A machine-learned model estimated all of the following values to approximate the stated functional; they are not calculations or measurements. Some random noise has been added.

Density functional theory with ML-r2SCAN puts the relaxed separation work (lower of the values for leaving the impurity on the film or on the substrate) for fluorite-type PbF2(111) covered first with an amount of F equivalent to 2/3 ML and then with V(110) (remark: not checked against measurements) at 0.4 J/m2.
Modelling NiAl(110) in contact with Ta2C(01-12) (anti-CdI2 structure) across an interface containing 10.3 atoms of N per square nanometre (remark: not checked against measurements) with ML-r2SCAN, one finds that the work of separation (relaxed, with the impurity staying on whichever surface gives the lower energy) is 2.16 J/m2.
The ML-r2SCAN value of the work of separation after relaxation for the RuAl(110)/Re-ended rhenium diboride-type ReB2(0001) interface after the addition of 9.8e14 S atoms per square centimetre (remark: not checked against measurements) is 1.2 J/m2.
The relaxed adhesion energy (work per area to split the interface, minimized over which surface keeps the impurity) obtained with ML-r2SCAN+rVV10 for Sn(100) bonded to tugarinovite-type MoO2(010) with P at 7.4 atoms per nm² in between (remark: this method has passed no lab check, and failed one on pairs that react) is about 0.6 J/m2.
[ML-r2SCAN+rVV10] The work of separation after relaxation for the Cu3Au(111)-on-rock salt-type MgO(001) interface carrying C at 2.3 atoms per nm² (remark: this method failed a lab check: a work of adhesion's change between two substrates) is 0.7 J/m².
Property: relaxed separation work (lower of the values for leaving the impurity on the film or on the substrate); system: bixbyite-type In2O3(110) coated with Rh(001), with 9.6e14 atoms/cm² of N at the boundary (remark: this method failed a lab check: a work of adhesion's change between two substrates); ML-r2SCAN+rVV10 value: about 0.7 J/m2.
What does ML-r2SCAN give for the interfacial work of separation (both surfaces relaxed, impurity retained by the one that binds it more strongly) of an interface holding Cr at a coverage of 1/2 ML between NiAl(110) and WSi-ended W5Si3-type W5Si3(110) (remark: not checked against measurements)? 2.8 J/m².
For the Mg(0001)/W-ended WC(0001) (tungsten carbide structure) interface after the addition of 9.1e14 atoms/cm² of S (remark: this method has passed no lab check, and failed one on pairs that react), the interfacial work of separation (both surfaces relaxed, impurity retained by the one that binds it more strongly) expected from ML-r2SCAN+rVV10 is about 0.9 J/m².
The ML-r2SCAN functional places the work of separation (relaxed separated slabs minus the joined interface, per unit area, with the impurity on its preferred side) for In(101) bonded to ZnO(11-20) (wurtzite structure) with 12.1 atoms of Cl per square nanometre in between (remark: not checked against measurements) at 0.9 J/m2.
[ML-r2SCAN] The relaxed separation work for Pt(001) in contact with RuO2(101) (rutile structure) across an interface containing F at 3/4 monolayer coverage (remark: not checked against measurements) is 1.7 J/m2.
Next is Zn(0001) deposited over 9.8 F atoms per square nanometre on W-ended WC(0001) (tungsten carbide structure) (remark: not checked against measurements), where ML-r2SCAN puts the impurity-modified work of separation at about 0.3 J/m².
The value we adopt for the ML-r2SCAN interfacial work of separation (both surfaces relaxed, impurity retained by the one that binds it more strongly) of B-ended aluminium diboride-type MgB2(0001) covered first with 7.0 atoms/nm² of P and then with Mg(0001) (remark: not checked against measurements) is 1.9 J/m².
Checked the ML-r2SCAN work of separation (relaxed separated slabs minus the joined interface, per unit area, with the impurity on its preferred side) for Al(001) in contact with Ti-ended aluminium diboride-type TiB2(0001) across an interface containing 4.2 atoms of S per square nanometre (remark: not checked against measurements) and got 1.39 J/m2.
If you need the interfacial work of separation for the Pb(001)-on-WSi2(110) (molybdenum disilicide structure) interface carrying 13.4 P atoms per square nanometre (remark: this method has passed no lab check, and failed one on pairs that react), ML-r2SCAN+rVV10 gives about 0.6 J/m².
The ML-r2SCAN+rVV10 functional places the relaxed work of separation for a film of Au(111) on TiN(110) (rock salt structure) with an amount of O equivalent to 0.80 ML at the interface (remark: this method has passed no lab check, and failed one on pairs that react) at about 0.5 J/m².
